Machine-learning estimates, not calculations

At the ML-estimated HSE06 hybrid DFT level, a complex of a F-on-C substitution and an Al-on-Si substitution in 4H-silicon carbide (P6₃mc) shows an E_b (energy released on pairing) for Al(Si)⁻¹ + F(C)⁺³ -> (Al(Si)–F(C))⁺² of 2.29 eV.
According to ML-HSE06 hybrid DFT, a complex of an Y-on-Ga substitution and a W-on-In substitution in CuAu-I ordered As₂GaIn (P4̄m2) (an ordered alloy) has an E_b (energy released on pairing) for W(In)⁺³ + Y(Ga)⁰ -> (W(In)–Y(Ga))⁺³ of 0.01 eV.